Rough figures, taken from calculations and perturbed at random

Compound, Symmetry, Case, Functional, Remark, Result
zincblende InP, -, Zn(In)–V(In), approximate DFT-HSE06, Zn_In–v_In(0) can rearrange into a lower defect; the host may rearrange around Zn_In–v_In(0); Zn_In–v_In can rearrange into a lower defect; v_In(0) can rearrange into a lower defect; the host may rearrange around v_In(0); v_In can rearrange into a lower defect, binding energy (positive if they attract) (between neutral defects) 1.76 eV
wurtzite AlN, -, V(Al)–H(i), approximate DFT-HSE06, v_Al can rearrange into a lower defect, binding energy (positive if they attract) (between neutral defects) 5.68 eV
HfO2, Pca21, F on O's site next to Mg on Hf's site, approximate DFT-HSE06, the host may rearrange around Mg_Hf(0), binding energy (positive if they attract) (between neutral defects) 5.17 eV
cubic Nb, "Im-3m, cubic", "diffusion of interstitial He, bcc", approximate DFT-r2SCAN, -, migration barrier (in all three dimensions) 0.18 eV